Estimates from a network trained on simulations for real and hypothetical materials (not calculations):

Crystal & Space group & Case & Theory & Remark & Result \\
\hline
AtNa & #216 & - & ML-DFT-HSE06 & - & predicted band gap E_g 3.6 eV \\
Pd₃B/Ge(111) interface & - & - & ML-DFT-r2SCAN & - & γ_int 0.0 J m-2 \\
Cu₄Ni₃O₂P₄(001) slab & #139 & - & ML-DFT-r2SCAN & - & surface energy 0.5 J m-2 \\
B₇Ba₂₄N₂₃ & #99 & - & ML-DFT-r2SCAN & - & shear modulus of elasticity 18 GPa \\
ZrMnMg4 & F-43m & (110) surface & ML-DFT-r2SCAN & - & surface energy 1.0 J m-2 \\
La₄Rh₃/Ga₂AsSb(110) interface & - & - & ML-r2SCAN with HSE06 band edges & this method failed a lab check & n-type SBH 0.1 eV \\
C₂Nb₃ & #166 & - & ML-DFT-r2SCAN & - & plasma energy ħω_p 4.9 eV \\
Ag₅BiGa₇Na₇Te₁₈ & #2 & - & ML-DFT-r2SCAN & - & enthalpy of formation -0.6 eV/atom \\